Estimated by a model fitted to DFT

At the ML-estimated r2SCAN+rVV10 level, P63/mmc NiSb(10-10) on a Cmcm Hf3AlN(001) substrate shows a separation work of 2.07 J m-2.
At the ML-estimated r2SCAN+rVV10 level, Pbam Y4C5(010) on an I4/mcm Fe2B(101) substrate shows a separation work of 3.3 J m-2.